Estimates, from a fitted model

# ML-estimated modulus of compression [GPa]; ML-estimated formation enthalpy per atom [eV/atom]; ML-estimated tensile modulus [gigapascals]; ML-estimated atomic volume Ω [Å³]
NbP4, 113 -0.50 188 16.58
MnAsSe5, 21.4 -0.27 31.1 25.7
HgI6Rb4, 10.5 -1.3 13.0 45.0
P-3m1 Mg0.98Ca0.02O2H2, 41.6 -1.9 88 8.28
Mn3Pb0.2Zn0.8N0.95, 130 -0.30 185 12.39
Sr0.01Ca0.99CO3 (Pnma, #62), 69 -2.5 85 11.74
CrGaNd6O12, 145 -3.4 153 14.62
potassium calcium fluoride (KCaF3), 50 -3.7 70 16.75